Properties predicted by machine learning:

Ni₇O₁₂As₂ [Imma, no. 74] / ML-r²SCAN / CBM effective mass 0.4 m_e
Ir₂ZnSr₃O₉ [P-1, no. 2] / ML-r²SCAN / CBM effective mass 4 m_e
CsRb2Mg3In3F18 [P1] / ML-r²SCAN / CBM effective mass 0.7 m_e
HfNaKBr₆ [P-31c, no. 163] / ML-r²SCAN+rVV10 / CBM effective mass 8 m_e
Mg₃EuFr₄F₁₂ [R-3m, no. 166] / ML-r²SCAN / CBM effective mass 0.4 m_e
Cs2GeAs2Se6 [C2/m] / ML-r²SCAN+rVV10 / CBM effective mass 0.5 m_e
Mo₃Al₂LiO₈ [R-3m, no. 166] / ML-r²SCAN+U / CBM effective mass 3 m_e
Tl8Bi2SeS2Br4Cl4 [I-4] / ML-r²SCAN+rVV10 / CBM effective mass 0.6 m_e
Y8Tl7InTe48N16 [P-1] / ML-r²SCAN / CBM effective mass 0.6 m_e
Ga₂Sr₂P₃ [C2/m, no. 12] / ML-r²SCAN+rVV10 / CBM effective mass 0.4 m_e
TlCsB₂Cl₈ [P-3, no. 147] / ML-r²SCAN+rVV10 / CBM effective mass 1.5 m_e
phosphammite (N₂H₉PO₄) / ML-r²SCAN+rVV10 / CBM effective mass 0.5 m_e
Zn₁₁Cs₈GeS₁₆ [P1, no. 1] / ML-r²SCAN / CBM effective mass 1.2 m_e
V₆H₂₄Cl₂N₄O₂ [P2₁/c, no. 14] / ML-r²SCAN+rVV10 / CBM effective mass 7 m_e
Mn₁₁Cu₇O₂₄ [P1, no. 1] / ML-r²SCAN / CBM effective mass 3 m_e
Bi₂ScRbK₂Cl₁₂ [P2₁, no. 4] / ML-r²SCAN+rVV10 / CBM effective mass 6 m_e
Si₂P₂S [Cmc2₁, no. 36] / ML-r²SCAN+rVV10 / CBM effective mass 0.4 m_e
SnPbO₄ [Cmmm, no. 65] / ML-r²SCAN / CBM effective mass 0.15 m_e
NiAl4GeO9 [Cc] / ML-r²SCAN+U / CBM effective mass 4 m_e
BaSrRu2O10 [R-3c] / ML-r²SCAN / CBM effective mass 7 m_e
GaCsP₂Se₆S [C2, no. 5] / ML-r²SCAN+rVV10 / CBM effective mass 0.9 m_e
SrBaH₃Br [I-4, no. 82] / ML-r²SCAN / CBM effective mass 0.8 m_e
PuMnBe₂O₆ [R3, no. 146] / ML-r²SCAN+U / CBM effective mass 3 m_e
C₄H₄BrN₂O₃Rb [P2₁/c, no. 14] / ML-r²SCAN / CBM effective mass 10 m_e
WLa₂Na₂Ba₃O₁₀ [Cmcm, no. 63] / ML-r²SCAN / CBM effective mass 1.6 m_e
C₃₆H₄₄ [P-1, no. 2] / ML-r²SCAN+rVV10 / CBM effective mass 3 m_e
CaFeScO4 [P4/nmm] / ML-r²SCAN+U / CBM effective mass 7 m_e
Al₂CaP₂ [R-3m, no. 166] / ML-r²SCAN / CBM effective mass 0.4 m_e
TlRbGeS₃ [C2/m, no. 12] / ML-r²SCAN+rVV10, without spin-orbit coupling, over all directions / CBM effective mass 1.1 m_e
CeOCl2 [P-1] / ML-r²SCAN+rVV10 / CBM effective mass 38 m_e
La2ReO5 [I4/m] / ML-r²SCAN / CBM effective mass 3 m_e
barium fluorapatite (Ba₅(PO₄)₃F) / ML-r²SCAN+rVV10 / CBM effective mass 0.5 m_e